CsKCl2 in R-3m
functional: ML-r2SCAN+rVV10
effective mass of holes: 3.9 m0

film of orthorhombic scandium aluminate (001) on cubic boron arsenide (111)A, fit 2
functional: ML-r2SCAN+rVV10
remark: this method failed a lab check
W_sep: 1.98 J m⁻²

Si0.86P0.14O1.101N0.646 glass
functional: ML-r2SCAN+rVV10
remark: a learned potential made the glass
E_form: -2.08 eV/atom

68.1Al2O3·31.9TiO2 glass
functional: ML-r2SCAN+rVV10
remark: a learned potential made the glass
density: 3.35 g cm⁻³

monolayer GeS on Ag(100)
functional: ML-r2SCAN+rVV10
work of separation without relaxation: 0.82 J m⁻²

Na2Y2B2TeO10 (100) in P21/c
functional: ML-r²SCAN
VBM depth below vacuum: 5.79 eV

fcc platinum (110)/cubic barium zirconate (100)
functional: ML-r2SCAN+rVV10 with HSE06 band edges
remark: this method failed a lab check
φBn: 2.19 eV

Cr5GeGa2 in I4/mcm
functional: ML-r²SCAN
plasma frequency ωp: 1.98 eV

CaB4O6F2 in P-1
functional: ML-r²SCAN
effective mass of holes: 9.4 m0

In0.1875Ga0.8125As0.25Sb0.75/Hg0.25Cd0.75S0.375Se0.4375Te0.1875 heterojunction on GaSb(110)
functional: ML-HSE06 + SOC
remark: this method failed a lab check
conduction band lineup (Hg0.25Cd0.75S0.375Se0.4375Te0.1875 measured from In0.1875Ga0.8125As0.25Sb0.75): -0.41 eV

Ge11Ni9B2O22(OH)2 in P4/m
functional: ML-r2SCAN+U
E_f: -1.41 eV/atom

Al0.375Ga0.625As0.8125P0.1875/AlAs0.6875P0.3125 on GaAs(001)
functional: ML-HSE06 + SOC
remark: this method failed a lab check
valence band lineup (Al0.375Ga0.625As0.8125P0.1875 measured from AlAs0.6875P0.3125): 0.42 eV

68B2O3·23Nb2O5·9Ta2O5 glass
functional: ML-r2SCAN+rVV10
remark: a learned potential made the glass
elastic modulus (E): 47.6 GPa

LaAg2O4 in I41/a
functional: ML-r²SCAN
average electron effective mass: 3.6 m0

GeAs2Se5 in P21, (001) surface
functional: ML-r²SCAN
VBM depth below vacuum: 5.70 eV

PtSO4 in P42/m
functional: ML-r²SCAN
remark: without LO-TO splitting
highest Γ-point phonon frequency: 1136 cm⁻¹

BeZrN2 in P21/c, v_N[0] center, N-rich chemical potentials
functional: ML-r²SCAN
E_form: 3.75 eV

KBa2LaPd4 in P21/m
functional: ML-r²SCAN
shear modulus of elasticity: 12.4 GPa

Pmc21 AlInN2(010) [wurtzite (10-10)] on R-3m MgCN2(01-12)
functional: ML-r2SCAN+rVV10 with HSE06 band edges
valence band lineup (AlInN2 measured from MgCN2): 0.57 eV

AlSi2Te24C4S8 in R-3m
functional: ML-r²SCAN
plasma frequency ωp: 1.23 eV

KTe3O6F in R-3, (3-1-21) surface, from the bulk band edges
functional: ML-HSE06
VBM depth below vacuum: 6.88 eV

AlTaSi2O8 in I-4m2, calculated at 300 K
functional: ML-r²SCAN
κ_lat without phonon-isotope scattering: 18.0 W/mK

TlAuCl6 in P-1
functional: ML-r2SCAN+rVV10
predicted E_gap: 1.65 eV

antifluorite magnesium silicide (111)/tetragonal BST50 (110) [perovskite (100)] interface, fit 2
functional: ML-r2SCAN+rVV10 with HSE06 band edges
valence band lineup (Mg2Si measured from BaSrTi2O6): 3.20 eV